Neural-network predictions (not first-principles results)

According to ML-r²SCAN, Nb2TaN5 (space group Cmcm, No. 63) has a Debye temperature θ_D from the average phonon frequency of 771 K.
According to ML-r2SCAN+rVV10, GeBi4Te6S (space group P-3m1, No. 164) has a Debye temperature θ_D from the average phonon frequency of 173 K.
According to ML-r²SCAN, MnCoGe (space group P3m1) has a Debye temperature θ_D from the average phonon frequency of 345 K.
According to ML-r2SCAN+rVV10, HfNa8Sb4 (space group Fd-3m, No. 227) has a Debye temperature θ_D from the average phonon frequency of 235 K.
At the ML-r²SCAN level, Cu16Bi3SbAu4 (space group Pa-3, No. 205) shows a Debye temperature θ_D from the average phonon frequency of 230 K.
At the ML-r²SCAN level, PdFe (space group Pm-3m) shows a Debye temperature θ_D from the average phonon frequency of 293 K.
According to ML-r2SCAN+rVV10, TlSe (space group I4/mcm, No. 140) has a Debye temperature θ_D from the average phonon frequency of 167 K.
According to ML-r²SCAN, RbLi2Ta2Sn3Os2 (space group P21212) has a Debye temperature θ_D from the average phonon frequency of 323 K.
According to ML-r2SCAN+U, Ca7Ba2F18 (space group P-1, No. 2) has a Debye temperature θ_D from the average phonon frequency of 457 K.
According to ML-r2SCAN+rVV10, Pd4CuNb2Hf2S3 (space group P1, No. 1) has a Debye temperature θ_D from the average phonon frequency of 342 K.
At the ML-r²SCAN level, Mn8Fe5 (space group R3, No. 146) shows a Debye temperature θ_D from the average phonon frequency of 362 K.
At the ML-r2SCAN+rVV10 level, Ca(H2PS2)2 (space group I-4) shows a Debye temperature θ_D from the average phonon frequency of 1155 K.
At the ML-r²SCAN level, Sc3Li3KN9O5 (space group Pnma, No. 62) shows a Debye temperature θ_D from the average phonon frequency of 900 K.
At the ML-r2SCAN+rVV10 level, H24Au3C21Br3N2O4 (space group P-1, No. 2) shows a Debye temperature θ_D from the average phonon frequency of 2045 K.
At the ML-r²SCAN level, LaCa3As3 (space group P213, No. 198) shows a Debye temperature θ_D from the average phonon frequency of 274 K.
At the ML-r2SCAN+rVV10 level, Al2ZnTe2S2 (space group C2, No. 5) shows a Debye temperature θ_D from the average phonon frequency of 401 K.
According to ML-r²SCAN, AlMg14LiO16 (space group Pmmm, No. 47) has a Debye temperature θ_D from the average phonon frequency of 790 K.
According to ML-r²SCAN, NbCuB2 (space group Pnma) has a Debye temperature θ_D from the average phonon frequency of 763 K.
At the ML-r2SCAN+U level, WScPb2O6 (space group P21/c, No. 14) shows a Debye temperature θ_D from the average phonon frequency of 547 K.
According to ML-r2SCAN+rVV10, W4VMnSe12 (space group C2/m, No. 12) has a Debye temperature θ_D from the average phonon frequency of 351 K.
At the ML-r²SCAN level, RuCo2TlCs4F12 (space group I4/mcm, No. 140) shows a Debye temperature θ_D from the average phonon frequency of 369 K.
According to ML-r²SCAN, Zr2Nd2O7 (space group Fd-3m, No. 227) has a Debye temperature θ_D from the average phonon frequency of 607 K.
At the ML-r²SCAN level, LiHoP4O12 (space group C2/c) shows a Debye temperature θ_D from the average phonon frequency of 1017 K.
According to ML-r2SCAN+U, CrSO4F (space group C2/c, No. 15) has a Debye temperature θ_D from the average phonon frequency of 959 K.